Approximate values from a learned model for known or invented materials (not simulated directly).

With ML-r²SCAN+rVV10, we obtain for cubic LaCd(100) on an orthorhombic ScSi(111) substrate (remark: this method failed a lab check) a W_sep of 2.02 J m⁻².
With ML-r²SCAN+rVV10, we obtain for tetragonal ZrSiSe(001) on a tetragonal Ga2AsP(001) [zincblende (100)] substrate (remark: this method failed a lab check) a W_sep of 0.42 J m⁻².
With ML-r²SCAN+rVV10, we obtain for R-3m Sb2Te3(0001) on R-3c LaCuO3(01-12) (remark: this method failed a lab check) a W_sep of 1.19 J m⁻².
Calculations on Pm-3m LaMg(100) on Pnma YF3(101) with ML-r²SCAN+rVV10 (remark: this method failed a lab check) yield a W_sep of 0.79 J m⁻².
Calculations on tetragonal CuGaS2(110) on an orthorhombic Bi2TeO5(100) substrate with ML-r²SCAN+rVV10 (remark: this method failed a lab check) yield a W_sep of 0.54 J m⁻².
Calculations on P21/c TlAsS2(001) on Pna21 BeSiN2(010), fit 2 with ML-r²SCAN+rVV10 (remark: this method failed a lab check) yield a W_sep of 0.75 J m⁻².
With ML-r²SCAN+rVV10, we obtain for cubic PbS(110) on a tetragonal Pb2ZrTiO6(100) [perovskite (110)] substrate, coincidence cell 2 (remark: this method failed a lab check) a W_sep of 0.95 J m⁻².
Calculations on P4/mbm Mo3B2(201) on F-43m NbRuSb(100) with ML-r²SCAN+rVV10 (remark: this method failed a lab check) yield a W_sep of 3.48 J m⁻².